Machine-learning estimates for possibly hypothetical materials (not first-principles results)

Calculations on La₃Sn₄Ge₂Ba₂ [Immm, no. 71] with ML-r²SCAN yield a lateral contraction ratio ν of 0.264.

Calculations on Ca₃Al₁₄VP₆Rh₁₅ [I4/mmm, no. 139] with ML-r²SCAN yield a lateral contraction ratio ν of 0.273.

With ML-r²SCAN, we obtain for CaNi₃Al₂ [P6/mmm, no. 191] a lateral contraction ratio ν of 0.251.

With ML-r²SCAN, we obtain for MnV₂O₂S₂ [C2/m, no. 12] a lateral contraction ratio ν of 0.296.

With ML-r²SCAN, we obtain for Ti₃In₂Ga₂ [P-1, no. 2] a lateral contraction ratio ν of 0.260.

With ML-r²SCAN, we obtain for La₂AgZnC [P4/mmm, no. 123] a lateral contraction ratio ν of 0.306.

With ML-r²SCAN+rVV10, we obtain for S₉H₁₁MnN₉O₂ [C2/c, no. 15] a lateral contraction ratio ν of 0.303.

Calculations on W3TeS12 [P1] with ML-r²SCAN yield a lateral contraction ratio ν of 0.244.

Calculations on AgBi₃Se₅ [C2/m, no. 12] with ML-r²SCAN+rVV10 yield a lateral contraction ratio ν of 0.326.

With ML-r²SCAN, we obtain for Mo8GeP3Se4 [R-3m] a lateral contraction ratio ν of 0.279.

Calculations on RbLi₂ErCl₆ [Pm, no. 6] with ML-r²SCAN+rVV10 yield a lateral contraction ratio ν of 0.279.

With ML-r²SCAN, we obtain for Ti6WMg [Pm-3] a lateral contraction ratio ν of 0.372.

With ML-r²SCAN, we obtain for CrN5Sc4 [P4/mmm] a lateral contraction ratio ν of 0.194.

With ML-r²SCAN, we obtain for GdRu2Zn2C [P4/mmm] a lateral contraction ratio ν of 0.270.

Calculations on La₉In₃O₂ [P-3m1, no. 164] with ML-r²SCAN yield a lateral contraction ratio ν of 0.266.

Calculations on Cs5Ac5Ta6Nb4O35 [P4] with ML-r²SCAN yield a lateral contraction ratio ν of 0.270.

Calculations on ScHfAu₂Ga₂ [P-6m2, no. 187] with ML-r²SCAN yield a lateral contraction ratio ν of 0.298.

With ML-r²SCAN, we obtain for BiAu(SeO₃)₂ [C2/c, no. 15] a lateral contraction ratio ν of 0.326.

With ML-r²SCAN, we obtain for Mn₄Al₅Sn [P4/mmm, no. 123] a lateral contraction ratio ν of 0.215.

Calculations on Hf₂Mg₃Sc₈W₃ [Pnma, no. 62] with ML-r²SCAN yield a lateral contraction ratio ν of 0.287.

Calculations on MnTaO₄ [P2/c, no. 13] with ML-r²SCAN yield a lateral contraction ratio ν of 0.313.

Calculations on InZr₂Rh₄Ga [P-1, no. 2] with ML-r²SCAN yield a lateral contraction ratio ν of 0.350.

Calculations on SbAgZn₂Ga₂ [P-3m1, no. 164] with ML-r²SCAN yield a lateral contraction ratio ν of 0.384.

Calculations on LiCr(IO₃)₄ [P-1, no. 2] with ML-r²SCAN+rVV10 yield a lateral contraction ratio ν of 0.227.

Calculations on RbCuGeSe₅ [P-42₁m, no. 113] with ML-r²SCAN+rVV10 yield a lateral contraction ratio ν of 0.271.

Calculations on Zr₆Ti₃V₂In₆Au₂ [P-6, no. 174] with ML-r²SCAN yield a lateral contraction ratio ν of 0.281.

Calculations on Ba3ScP3 [P21/c] with ML-r²SCAN+rVV10 yield a lateral contraction ratio ν of 0.313.

With ML-r²SCAN+U, we obtain for Er₂Cr(SO₄)₂(TeO₃)₂ [C2/m, no. 12] a lateral contraction ratio ν of 0.251.

With ML-r²SCAN, we obtain for MnGaSi [Pmma, no. 51] a lateral contraction ratio ν of 0.208.

Calculations on WOsBe [Pnma, no. 62] with ML-r²SCAN yield a lateral contraction ratio ν of 0.292.

With ML-r²SCAN+rVV10, we obtain for MgInGaS₄ [I-4, no. 82] a lateral contraction ratio ν of 0.283.

With ML-r²SCAN, we obtain for TiPd₃ [Pmmn, no. 59] a lateral contraction ratio ν of 0.339.